Surrogate-model predictions for materials that may not exist (not simulated directly):

Calculations on a neutral Ag vacancy (VAg) in monoclinic Ag₃Ga₃Te₄S₂ (C2) (Ag-rich) with ML-r2SCAN+rVV10 yield a defect formation enthalpy ΔHf of 0.46 eV.